bilayer TaCoTe3 was studied in ML-r²SCAN+rVV10 (remark: this method failed a lab check), where its W_sep equals 0.339 J/m².

Within ML-r²SCAN+rVV10, bilayer PdCl2 (remark: this method failed a lab check) is found to have a W_sep of 0.258 J/m².

Within ML-r²SCAN+rVV10, BL CrNi₂Te₃ (remark: this method failed a lab check) is found to have a W_sep of 0.390 J/m².

BL Au₂Se was studied in ML-r²SCAN+rVV10 (remark: this method failed a lab check), where its W_sep equals 0.372 J/m².